Estimates from a network trained on simulations:

interface of Al0.6875In0.3125Sb with AlSb0.9375As0.0625, coherently strained to (001)-oriented GaSb
functional: ML-HSE06 with spin–orbit coupling
remark: this method failed a lab check
electron barrier from the first layer into the second: 0.00 eV

amorphous Nb0.6La0.4O2.1 deposited on Ga2AsP
functional: ML-r2SCAN with hybrid band edges
remark: a learned potential made the glass; this method failed a lab check
electron barrier: 0.78 eV

As4CsGa in Pnma, No. 62, at 300 K
functional: ML-r2SCAN
isotopically pure lattice thermal conductivity: 2.57 W/(m K)

Pt2RhV in Ama2, No. 40
functional: ML-r2SCAN
plasma frequency: 3.13 eV

ordered Cs1.5Rb3Li0.5AgTe3 in R-3c, No. 167
functional: ML-r2SCAN+rVV10
formation energy: -1.06 eV/atom

chalcopyrite GeMgP2, (001)-oriented surface, from the bulk band edges
functional: ML-r2SCAN+rVV10
ionization energy: 5.66 eV

Au, dilute limit of Si doping
functional: ML-r2SCAN
heat of solution from its element: 0.98 eV

C5N4 in I-4, (103) surface
functional: ML-r2SCAN+rVV10
ionization energy: 7.43 eV